Machine-learned estimates follow: all values approximate what the named method would give, and none is a calculation or measurement. Some random noise has been added.

ML-estimated r2SCAN segregation energy (minimum dopant energy over interface sites minus its energy within the semiconductor) for interstitial Zn at the interface of YIn3 on Si(110) (remark: an idealized interface): -2.35 eV.
System: GdSi2 on Si(001) with Sb on a host lattice site at the interface (remark: an idealized interface); functional: ML-estimated r2SCAN; bulk-to-interface transfer energy (dopant energy at the best interface site minus that in the semiconductor): about -1.41 eV.
Checked the ML-estimated r2SCAN segregation energy (best interface site versus semiconductor bulk, negative values favour pile-up) for Sb substituting for Ge at the buried interface of Lu5Si3 (relaxed from COD 7222809)-covered Ge(001) (remark: an idealized interface) and got -0.61 eV.
The ML-estimated r2SCAN best-site segregation energy for one Zn atom in an interstitial position at the junction of MnSi and SiGe(001) (remark: an idealized interface) is about -1.9 eV.
If you need the interfacial dopant segregation energy for the Zn-on-Ge substitution at the boundary between Ge(001) and a film of Sr (remark: an idealized interface), ML-estimated r2SCAN gives -1.15 eV.
